Learned estimates of DFT results for possibly hypothetical materials (not calculations)

With ML-HSE06, we obtain for BaS2O5 (010) [P21/c] (from the bulk band edges) a valence band maximum below the vacuum level of 7.32 eV.
Calculations on Ag5SiO4 [Pnnm] with ML-r²SCAN yield a m_h of 2.01 m_0.
Calculations on a-GeAs3Te6 with ML-HSE06 (remark: a learned potential made the glass) yield a predicted E_g (without band tails) of 1.35 eV.
Calculations on Sr2La6Ga9Ag4Sb3 [Pmm2] with ML-r²SCAN yield an enthalpy of formation of -0.76 eV per atom.
With ML-r2SCAN+rVV10 with HSE06 band edges, we obtain for Ni (111) on CaZrO3 (001) a Schottky barrier height for electrons of 1.94 eV.
Calculations on LuScO2I2 (010) [Pmm2] with an ML model of the study of adsorption in HSE06 (starting from r2SCAN's structures) yield an E_ads(S) from HSE06 of 1.29 eV.
Calculations on oxygen-site palladium (Pd_O) in CdZn4O5 [I-4m2] with ML-HSE06 (remark: further charges may be stable) yield a (+/0) CTL above the VBM of 1.10 eV.
Calculations on Fe5CoB3 [Fmm2] with ML-r²SCAN yield a modulus of elasticity in shear of 137 GPa.
Calculations on the (110) surface of NaSrBiO4 [P4122] with ML-r²SCAN yield a γ_surf of 0.67 J/m^2.
Calculations on a dilute Sn solute in yttrium (Y) [Im-3m] with ML-r²SCAN yield a heat of solution with respect to the pure elemental solute of -1.75 eV.
With an ML model of a dielectric-dependent hybrid + spin-orbit coupling, we obtain for SrHfO3/Ba0.5Pb0.5HfO3 on YInO3(001) (remark: this method failed a lab check) a valence band step from Ba0.5Pb0.5HfO3 to SrHfO3 of -0.94 eV.
Calculations on La3Zr2TaN6 [C2/m] with ML-r²SCAN yield a ρ(300 K) of 34.1 μΩ-cm.